These calculated values have been blurred a little, so none is exact

As on Si's site next to interstitial F in 4H-SiC (P63mc) was studied in approximate HSE06, where its E$_{b}$ (positive if bound) for (As$_\text{Si}$–F$_\text{i}$)$^{2+}$ formed from As$_\text{Si}^{+}$ + F$_\text{i}^{+}$ equals -0.59 eV.
A defect pair of La replacing Al and an O interstitial (La$_\text{Al}$–O$_\text{i}$) in corundum (aluminum(III) oxide) was studied in approximate HSE06, where its E$_{b}$ (positive if bound) for (La$_\text{Al}$–O$_\text{i}$)$^{2-}$ formed from La$_\text{Al}^{0}$ + O$_\text{i}^{2-}$ equals 0.8 eV.
Within approximate HSE06, a defect pair of Ba replacing Hf and Ta replacing Hf (Ba$_\text{Hf}$–Ta$_\text{Hf}$) in monoclinic hafnium(IV) oxide (P2$_{1}$/c, monoclinic) is found to have an E$_{b}$ (positive if bound) for E$_{F}$ = E$_{v}$ + E$_{g}$/2 of 0.61 eV.
Within approximate HSE06, a defect pair of N replacing S and Ti replacing Mo (N$_\text{S}$–Ti$_\text{Mo}$) in 2H-moly disulfide (P6$_{3}$/mmc, hexagonal) (remark: N_S–Ti_Mo(-3) may not be converged; at or just beyond a band edge in HSE06) is found to have a (3−/2−) charge transition level above the VBM of 1.68 eV.
A defect pair of a substitutional Te dopant and the O interstitial (Te$_\text{Si}$–O$_\text{i}$) in diamond cubic elemental silicon was studied in approximate HSE06, where its E$_{b}$ (positive if bound) for (Te$_\text{Si}$–O$_\text{i}$)$^{2+}$ formed from Te$_\text{Si}^{2+}$ + O$_\text{i}^{0}$ equals 0.41 eV.
Within approximate HSE06, Ar migration by the interstitial mechanism in ZrO2 (P21/c) (monoclinic, charge 0) is found to have a migration barrier in the (1 0 0) plane of 1.97 eV.
Within approximate HSE06, a defect pair of Fe replacing Ga and Li replacing Ga (Fe$_\text{Ga}$–Li$_\text{Ga}$) in β-gallium sesquioxide (C2/m, monoclinic) is found to have a (0/+) charge transition level above the VBM of 1.4 eV.
Within approximate HSE06, Be on Al's site next to Mg on Al's site in wurtzite AlN (P63mc) is found to have an E$_{b}$ (positive if bound) for neutral pair from neutral constituents of 0.14 eV.